Estimates for ideal, clean interfaces

Within ML-estimated r2SCAN+rVV10, P2/c MgWO4(110) on I-43d Bi4Si3O12(110) is found to have a work of separation of 0.98 J/m². Within ML-estimated r2SCAN+rVV10, the trigonal Ti₃O (101̄1)/cubic YZn (110) interface is found to have a work of separation of 2.91 J/m². Im-3m W(110) on I4/mcm Mo5Si3(100) was studied in ML-estimated r2SCAN+rVV10, where its work of separation equals 4.91 J/m². I41/amd Sn(100) on P63/mmc Ti2AlN(0001) was studied in ML-estimated r2SCAN+rVV10, where its work of separation equals 3.39 J/m². the hexagonal NbB₂ (101̄1)/orthorhombic BaSiO₃ (001) interface was studied in ML-estimated r2SCAN+rVV10 (remark: this method failed a lab check: work of separation), where its work of separation equals 0.88 J/m². Within ML-estimated r2SCAN+rVV10, the hexagonal WC (101̄0)/trigonal PdTe₂ (0001) interface is found to have a work of separation of 1.4 J/m². P63/mmc CaIn2P2(0001) on Immm K2PtS2(011) was studied in ML-estimated r2SCAN+rVV10, where its work of separation equals 0.65 J/m². Within ML-estimated r2SCAN+rVV10, R-3m Sb2Te3(0001) on Fm-3m Li2O(111) is found to have a work of separation of 0.28 J/m². Within ML-estimated r2SCAN+rVV10, the tetragonal ZrO₂ (001)/tetragonal BaSrTi₂O₆ (110) [perovskite (100)] interface is found to have a work of separation of 1.46 J/m². the hexagonal Zr (101̄1)/cubic Co₂FeAl (100) interface was studied in ML-estimated r2SCAN+rVV10, where its work of separation equals 4.94 J/m². the monoclinic CuAl (112̄)/tetragonal Hf₃Ge₂ (110) interface was studied in ML-estimated r2SCAN+rVV10, where its work of separation equals 3.4 J/m². Within ML-estimated r2SCAN+rVV10, the rhombohedral Sb (0001)/monoclinic MoO₂ (101̄) interface is found to have a work of separation of 0.4 J/m². Within ML-estimated r2SCAN+rVV10, the cubic Au (111)/tetragonal WSi₂ (001) interface is found to have a work of separation of 2.52 J/m². Within ML-estimated r2SCAN+rVV10, the orthorhombic IrSi (011)/orthorhombic Y₄C₅ (110) interface is found to have a work of separation of 2.37 J/m². Within ML-estimated r2SCAN+rVV10, the tetragonal InBi (001)/cubic Al (111) interface is found to have a work of separation of 0.72 J/m². Within ML-estimated r2SCAN+rVV10, the cubic Rh (100)/hexagonal Hf₅Al₃N (101̄0) interface is found to have a work of separation of 5.82 J/m². the SiO₂ (001) [P4₁2₁2]/monoclinic BiVO₄ (010) interface was studied in ML-estimated r2SCAN+rVV10, where its work of separation equals 2.25 J/m². Within ML-estimated r2SCAN+rVV10, the cubic Pd (111)/cubic Fe₃O₄ (111) interface is found to have a work of separation of 3.46 J/m². Within ML-estimated r2SCAN+rVV10, the rhombohedral PtCoO₂ (011̄2)/hexagonal AlN (0001)B interface (remark: this method failed a lab check: work of separation) is found to have a work of separation of 2.23 J/m². the orthorhombic TiSi (110)/cubic Bi₄Si₃O₁₂ (110) interface was studied in ML-estimated r2SCAN+rVV10 (remark: this method failed a lab check: work of separation), where its work of separation equals 1.69 J/m². Within ML-estimated r2SCAN+rVV10, the cubic Ac (111)/tetragonal Sr₄P₂O (001) interface (remark: this method failed a lab check: work of separation) is found to have a work of separation of 0.8 J/m². the hexagonal Mg (101̄0)/cubic KF (100) interface was studied in ML-estimated r2SCAN+rVV10 (remark: this method failed a lab check: work of separation), where its work of separation equals 0.34 J/m². the tetragonal CoPt (101)/InSe (0001) [P6₃/mmc] interface was studied in ML-estimated r2SCAN+rVV10 (remark: this method failed a lab check: work of separation), where its work of separation equals 0.74 J/m². the orthorhombic RuAs₂ (010)/cubic GaAs (111)A interface was studied in ML-estimated r2SCAN+rVV10, where its work of separation equals 1.29 J/m². the cubic TaN (100)/cubic Cr (110) interface was studied in ML-estimated r2SCAN+rVV10, where its work of separation equals 3.01 J/m². I4/mmm WSi2(001) on Fd-3m LaNi2(100) was studied in ML-estimated r2SCAN+rVV10, where its work of separation equals 3.68 J/m². Within ML-estimated r2SCAN+rVV10, the hexagonal Hf (0001)/cubic K (111) interface is found to have a work of separation of 0.97 J/m². the cubic Au (111)/orthorhombic TiGe₂ (111) interface was studied in ML-estimated r2SCAN+rVV10, where its work of separation equals 1.62 J/m². Within ML-estimated r2SCAN+rVV10, the hexagonal Ti₃Se₄ (101̄0)/tetragonal NbTe₄ (100) interface is found to have a work of separation of 1.03 J/m². Within ML-estimated r2SCAN+rVV10, the hexagonal WC (112̄0)/cubic BeS (110) interface (remark: this method failed a lab check: work of separation) is found to have a work of separation of 1.35 J/m². Within ML-estimated r2SCAN+rVV10, the monoclinic Ga₄GeO₈ (001)/tetragonal PbF₄ (001) interface is found to have a work of separation of 1.39 J/m². Cu (111) on Si-ended Mo₅Si₃ (110) was studied in ML-estimated r2SCAN+rVV10 (remark: this method has passed no lab check, and failed one on pairs that react), where its work of separation equals 3.12 J/m².